# Machine-learning estimates for materials that may not exist (not simulated directly)

When the ZrTc₂Sb(210) surface (Fm3̄m) is calculated with ML-r2SCAN+rVV10, the work function φ is 3.98 eV.